{"compound": "K-doped Rh at 700 K", "method": "ML-r²SCAN", "free energy of segregation to grain boundaries [eV]": -1.71}
{"compound": "Nb-doped Al at 900 K", "method": "ML-r²SCAN", "free energy of segregation to grain boundaries [eV]": -0.36}
{"compound": "Zn-doped Au at 800 K", "method": "ML-r²SCAN", "free energy of segregation to grain boundaries [eV]": -0.19}
{"compound": "O-doped Ta at 600 K", "method": "ML-r²SCAN", "free energy of segregation to grain boundaries [eV]": -1.38}
{"compound": "Mg-doped Mo at 550 K", "method": "ML-r²SCAN", "free energy of segregation to grain boundaries [eV]": -0.53}
{"compound": "V-doped Ni at 400 K", "method": "ML-r²SCAN", "free energy of segregation to grain boundaries [eV]": -0.20}
{"compound": "Ir-doped Pt at 500 K", "method": "ML-r²SCAN", "free energy of segregation to grain boundaries [eV]": 0.04}
{"compound": "Sc-doped Mo at 750 K", "method": "ML-r²SCAN", "free energy of segregation to grain boundaries [eV]": -0.49}
{"compound": "C-doped Pt at 750 K", "method": "ML-r²SCAN", "free energy of segregation to grain boundaries [eV]": -0.32}
{"compound": "Re-doped Pt at 400 K", "method": "ML-r²SCAN", "free energy of segregation to grain boundaries [eV]": -0.03}
{"compound": "Sn-doped Ag at 400 K", "method": "ML-r²SCAN", "free energy of segregation to grain boundaries [eV]": -0.17}
{"compound": "Se-doped Ag at 500 K", "method": "ML-r²SCAN", "free energy of segregation to grain boundaries [eV]": -0.34}
{"compound": "Sr-doped Mo at 900 K", "method": "ML-r²SCAN", "free energy of segregation to grain boundaries [eV]": -2.20}
{"compound": "Zr in Ir at 700 K", "method": "ML-r²SCAN", "free energy of segregation to grain boundaries [eV]": -0.75}
{"compound": "Ru-doped Al at 450 K", "method": "ML-r²SCAN", "free energy of segregation to grain boundaries [eV]": -0.48}
{"compound": "Fe-doped Co at 650 K", "method": "ML-r²SCAN", "free energy of segregation to grain boundaries [eV]": -0.15}